Estimates, from a fitted model

For each compound: ML-estimated effective electron mass [m₀]; ML-estimated volume per atom [Å³]
Mg(AlSe2)2 (space group I-4) is 0.25 24.9
Ga4C3 (space group R3m) is 0.26 12.62
C0.95Li0.05N is 2.0 9.81
InGa0.9Sc0.1Cu2O5 is 0.57 11.43
Zn2In4Fe2O11 is 3.2 11.71
Zn5Te3S2 (space group F-43m) is 0.16 24.4
PrZn3Sb3 (space group Pnma) is 0.26 25.6
PN (phosphorus mononitride) is 0.59 13.00
Ho3AlMoO9 is 4.1 11.85
In0.1Al0.9N is 0.35 10.90
K6SeI4 is 0.35 42.1